Estimated by a model fitted to DFT

Fm-3m Cu(100) on P4/mmm K2PtCl4(001) was studied in estimated r2SCAN+rVV10 (remark: this method failed a lab check: work of separation), where its work of separation equals 0.2 J/m².

P63/mmc Nb2GaC(0001) on P42/mnm SnO2(101) was studied in estimated r2SCAN+rVV10 (remark: this method failed a lab check: work of separation), where its work of separation equals 4.5 J/m².

Within estimated r2SCAN+rVV10, P6<sub>3</sub>/mcm Y<sub>5</sub>Si<sub>3</sub>(0001)/P-3m1 MgI<sub>2</sub>(0001) (remark: this method failed a lab check: work of separation) is found to have a work of separation of 0.4 J/m².

Au(001) on Ni2Si(101) (Co2Si structure) was studied in estimated r2SCAN+rVV10 (remark: this method has passed no lab check, and failed one on pairs that react), where its work of separation equals 3 J/m².

Within estimated r2SCAN+rVV10, P-3m1 Ni2In3(0001) on Cmcm ZrSi(010) is found to have a work of separation of 1.8 J/m².

Fm-3m HoAs(100)/I-42d CuInTe<sub>2</sub>(001) was studied in estimated r2SCAN+rVV10 (remark: this method failed a lab check: work of separation), where its work of separation equals 0.6 J/m².

F-43m CdTe(110)/Pnnm InS(010) was studied in estimated r2SCAN+rVV10, where its work of separation equals 0.5 J/m².

P6<sub>3</sub>/mmc WB<sub>2</sub>(0001)/Fd-3m PrMg<sub>2</sub>(111) was studied in estimated r2SCAN+rVV10, where its work of separation equals 3.5 J/m².

Within estimated r2SCAN+rVV10, Fm-3m Pt(110)/Pnnm Ti<sub>2</sub>Se(100) is found to have a work of separation of 5.1 J/m².

Within estimated r2SCAN+rVV10, Pm-3m TmMg(100)/Pm-3m MgPd(100) is found to have a work of separation of 3.3 J/m².

Within estimated r2SCAN+rVV10, Im-3m V(100)/F-43m InAs(100) (remark: this method failed a lab check: work of separation) is found to have a work of separation of 3.4 J/m².

Within estimated r2SCAN+rVV10, P6/mmm YGa2(10-11) on R-3m SrCN2(01-12) (remark: this method failed a lab check: work of separation) is found to have a work of separation of 0.8 J/m².

Within estimated r2SCAN+rVV10, Pnma IrGe(101) on F-43m GaN(110) (remark: this method failed a lab check: work of separation) is found to have a work of separation of 2 J/m².

P6/mmm YCo<sub>5</sub>(11-21)/P4/mmm Ba<sub>2</sub>Nb<sub>5</sub>O<sub>9</sub>(001) was studied in estimated r2SCAN+rVV10, where its work of separation equals 1.8 J/m².

Within estimated r2SCAN+rVV10, Pmmn Cu<sub>3</sub>Sn(100)/P4/mmm MnPt(101) is found to have a work of separation of 3 J/m².

Fd-3m YPt<sub>2</sub>(100)/Cmce CoGe<sub>2</sub>(201) was studied in estimated r2SCAN+rVV10, where its work of separation equals 2.5 J/m².

Within estimated r2SCAN+rVV10, Pm-3m YMg(100) on I41/a CaZnF4(001) (remark: this method failed a lab check: work of separation) is found to have a work of separation of 2.2 J/m².

R-3 ZnTiO<sub>3</sub>(0001)/P-4m2 CdZnTe<sub>2</sub>(100) [zincblende (110)] was studied in estimated r2SCAN+rVV10, where its work of separation equals 0.5 J/m².

Pnnm Ti<sub>2</sub>Se(110)/P4/mbm Nb<sub>3</sub>B<sub>2</sub>(100) was studied in estimated r2SCAN+rVV10, where its work of separation equals 4.4 J/m².

Within estimated r2SCAN+rVV10, I4/mcm W<sub>2</sub>B(001)/Cmc2<sub>1</sub> Bi<sub>2</sub>SiO<sub>5</sub>(100) (remark: this method failed a lab check: work of separation) is found to have a work of separation of 4 J/m².

Within estimated r2SCAN+rVV10, P6<sub>3</sub>/mmc AuSn(10-10)/C2/m Y<sub>2</sub>Si<sub>2</sub>O<sub>7</sub>(010) (remark: this method failed a lab check: work of separation) is found to have a work of separation of 0.8 J/m².

Within estimated r2SCAN+rVV10, P4<sub>2</sub>/nmc ZrO<sub>2</sub>(001)/R-3 ZnPdF<sub>6</sub>(0001) is found to have a work of separation of 0.5 J/m².

Within estimated r2SCAN+rVV10, P6<sub>3</sub>/mmc Nb<sub>4</sub>AlC<sub>3</sub>(0001)/Fm-3m LiCl(100) (remark: this method failed a lab check: work of separation) is found to have a work of separation of 0.4 J/m².

C2/m Ga<sub>2</sub>O<sub>3</sub>(100)/Cmc2<sub>1</sub> BaMgF<sub>4</sub>(010) was studied in estimated r2SCAN+rVV10, where its work of separation equals 0.7 J/m².